Estimates, from a fitted model

For each compound: ML-estimated maximum zone-centre phonon frequency [meV]; ML-estimated rigidity modulus [GPa]; ML-estimated compression modulus [gigapascals]; ML-estimated volume per atom [Å³]
KAl18C10SeN7: 110, 98, 157, 11.8
InAs4S8 (F-43m, cubic): 50, 12.4, 20.9, 23
Na2MnGeS4: 51, 14.3, 37.9, 23
BiSeCl: 28, 12.7, 30.0, 27
Mg2As1.08P0.92O7: 150, 58, 109, 11.2
Yb3B13: 150, 99, 182, 9.9
Cu2NiGeS4: 48, 30.8, 77, 18.0
CaAl2Au2: 36, 28.8, 90, 19.8
BaHo6Te2: 19, 26.7, 44.7, 31
Tb2MnLuO6: 83, 76, 165, 12.6
K2N2: 170, 11.4, 21.1, 22
Hg5Bi2Se8: 25, 14.0, 35.3, 27
KNaF3: 51, 11.1, 29.5, 15.4